| Formula | Symmetry | Theory | Result |
|---|---|---|---|
| SrNa6F8 | R-3 | ML-r2SCAN shifted to the HSE06 gap | predicted onset energy in excess of the band gap E$_g$ 0.010 eV |
| NaScO2 | R-3m | ML-DFT-r2SCAN | bandgap (r2SCAN, SOC not included) 4.68 eV |